ML estimates for real and hypothetical materials (not calculations)

Crystal & Symmetry & Theory & 66 component of the elastic stiffness tensor in Voigt notation [GPa] \\
\hline
Na2RhPdGe4 & Amm2 & ML-r²SCAN & 37.9 \\
CaIr$_{2}$Sr & #139 & ML-r²SCAN & 36.2 \\
Y$_{2}$Mg$_{9}$Fe$_{15}$Pt$_{2}$Rh$_{4}$ & #123 & ML-r²SCAN & 49.1 \\
Zr$_{2}$GaGe & #11 & ML-r²SCAN & 75.4 \\
Ba$_{2}$DyRuO$_{6}$ & #14 & ML-r²SCAN & 81.0 \\
Ba2Pd3 & Cmcm & ML-r²SCAN & 18.4 \\
ErMn$_{2}$In$_{5}$ & #139 & ML-r²SCAN & 42.6 \\
Nd$_{2}$InTe & #63 & ML-r2SCAN+rVV10 & 27.3 \\
Hf$_{4}$TiCu$_{3}$ & #123 & ML-r²SCAN & 49.3 \\
Zr5Os4Zn & P4/mmm & ML-r²SCAN & 86.3 \\
Y$_{2}$Al$_{2}$Ge$_{3}$ & #12 & ML-r²SCAN & 44.6 \\
CsSb (cesium monoantimonide) & #14 & ML-r2SCAN+rVV10 & 5.7 \\
Zr$_{3}$Ti$_{2}$Al & #65 & ML-r²SCAN & 26.5 \\
Cd3CaNi2 & C2/m & ML-r2SCAN+rVV10 & 26.2 \\
SrPtAl & #129 & ML-r²SCAN & 23.6 \\
LaMg$_{3}$Sc$_{11}$Al$_{8}$ & #63 & ML-r²SCAN & 45.7 \\